Neural-network predictions for materials that may not exist (not simulated directly):

Si3B11PdC2 [Pmc21] | ML-r2SCAN + SOC | CB spin splitting: 0.0 meV
bismuth molybdenum oxide (Bi2MoO6) [Pbca, orthorhombic] | ML-r2SCAN + SOC | CB spin splitting: 0.0 meV
C4H6Na2F6O7S2 [P-1] | ML-r2SCAN + SOC | CB spin splitting: 0.0 meV
Cs-Ca-Mg-Bi compound Cs2CaMgBi2 [P-4m2, tetragonal] | ML-r2SCAN + SOC | CB spin splitting: 0.1 meV
sodium scandium terbium sulfide (Na3Sc2TbS6) [P-1, triclinic] | ML-r2SCAN + SOC | CB spin splitting: 0.0 meV
Ca2TiO9P2 [Cc, monoclinic] | ML-r2SCAN + SOC | CB spin splitting: 0.0 meV
CsLiScCl5 [C2/c] | ML-r2SCAN + SOC | CB spin splitting: 0.0 meV
AcBSe3 [Pna2_1, orthorhombic] | ML-r2SCAN + SOC | CB spin splitting: 26.6 meV
Ag2ZnGeTeS2O [P-1, triclinic] | ML-r2SCAN + SOC | CB spin splitting: 0.2 meV
K-Sn-Fe compound K2SnFe [Cmcm, orthorhombic] | ML-r2SCAN + SOC | CB spin splitting: 0.0 meV
Ba9Ta2(N3)N9 [P-1] | ML-r2SCAN + SOC | CB spin splitting: 0.0 meV
BaScKSeS2 [P1] | ML-r2SCAN + SOC | CB spin splitting: 0.1 meV